Table 1. Selected properties of BaMn4. ML-estimated shear modulus G: 30 GPa

Meanwhile, the ML-estimated shear modulus of Cu2SiO4 is 54 GPa.

Short answer: ML-estimated shear modulus of Ti1.9Ta0.1Si is 95 gigapascals.

Hi all, just a reminder that the ML-estimated shear modulus of Ba5YbIn3Cl2O10 is 34.0 GPa.

We take the ML-estimated rigidity modulus of YbRu2SiAs to be 58 GPa.

At room temperature, TiC0.873N0.097 has an ML-estimated shear modulus of 200 GPa.